{"formula": "AlPd", "sg": "Cmcm", "xc": "ML-DFT (PBEsol)", "bulk resistivity at room temperature [micro-ohm cm]": 7.2}
{"formula": "HfZr4C5", "sg": "I4/mmm", "xc": "ML-PBEsol with spin–orbit coupling", "bulk resistivity at room temperature [micro-ohm cm]": 17.2}